Within ML-r2SCAN with HSE06's shift, amorphous Sb55Ge12As2Se31 (remark: a learned potential made the glass; this method failed a lab check) is found to have an estimated optical band gap (Tauc) of 0.37 eV.

CaS (100) [Fm-3m]/PbBr2 (001) [Pnma] was studied in ML-r2SCAN+rVV10 with HSE06 band edges, where its VBO (CaS relative to PbBr2) equals 0.98 eV.

amorphous Ga0.07Si0.13Te0.33Se0.09S0.38 was studied in an ML model of a learned potential, where its mass density (ρ) equals 3.73 g/cm³.

Within ML-r2SCAN+rVV10, Cs3KNa2V2Te6S2 (space group R3m, no. 160) is found to have an estimated bandgap energy of 0.82 eV.